At the ML-r²SCAN+rVV10 with HSE06 band edges level, P6/mmm ThNi2(10-10) on Amm2 BaTiO3(010) (remark: this method failed a lab check) shows an electron barrier of 0.15 eV.
At the ML-r²SCAN+rVV10 with HSE06 band edges level, Pm-3m HoHg(110) on P63/mmc GaSe(0001) (remark: this method failed a lab check; 4f levels left out) shows an electron barrier of 0.67 eV.
At the ML-r²SCAN+rVV10 with HSE06 band edges level, orthorhombic PtSi(101) on top of rhombohedral RbDyS<sub>2</sub>(0001) (remark: this method failed a lab check; 4f levels left out) shows an electron barrier of 2.95 eV.
According to ML-r²SCAN+rVV10 with HSE06 band edges, cubic MgPd(111) on top of tetragonal AlInP<sub>2</sub>(100) [zincblende (110)] (remark: this method failed a lab check) has an electron barrier of 1.09 eV.